Surrogate-model predictions for possibly hypothetical materials.

Crystal	Symmetry	System	Functional	Remark	Result
KBr(100) (Fm-3m)/FeAs2(101) (Pnnm)	-	-	ML-r2SCAN+rVV10 with HSE06 band edges	-	VBO (film − the substrate) -2.4 eV
AlAsSb (25% Sb)/GaPSb (18.75% Sb) interface, strained to Al0.25Ga0.75P (001)	-	-	ML-HSE06+SOC	this method failed a lab check	CBO (second layer − the first layer) 0.5 eV
Pm-3n V3Ge(100) on Pnma SrH2(100)	-	-	ML-r2SCAN+rVV10	this method failed a lab check	work of interfacial separation 1.8 J m⁻²
a-SiO2/a-HfO2 (oxide layer: 75% Ti + 25% Al)	-	-	ML-r²SCAN	a learned potential made the glass; this method failed a lab check; the HfO2 is largely crystalline	V_t shift 0.01 V
hexagonal CeIr3Sn2	P6mm, No. 183	(21-31)-oriented surface	ML-r²SCAN	-	specific surface energy 1.4 J m⁻²
monoclinic SrS2O5	P2_1/c, No. 14	(100)-oriented surface	ML-r²SCAN	-	specific surface energy 0.3 J m⁻²
orthorhombic Cd4Se3S	Pmn2_1, No. 31	(310)-oriented surface	ML-r²SCAN	-	ionization energy 6.0 eV
amorphous 37.9Y2O3-62.1ZrO2 (mol%)	-	-	ML-r2SCAN with HSE06's shift	a learned potential made the glass; this method failed a lab check	estimated Tauc gap 5.3 eV
monoclinic La4SiSbSe2	P2/m, No. 10	-	ML-r2SCAN+rVV10	-	estimated band gap E_g 0.0 eV
Mg5SiSb2	R-3m	-	ML-r²SCAN	-	electronic dielectric permittivity ε_el (r2SCAN meta-GGA) 12
Rb2ZnTa2O7	I4/mmm	-	ML-r²SCAN	-	conduction-band effective mass 0.5 m_e
Na2PtO2(001) (Immm)/WSe2(0001) (P6_3/mmc)	-	-	ML-r2SCAN+rVV10 with HSE06 band edges	-	VBO (film − the substrate) 0.4 eV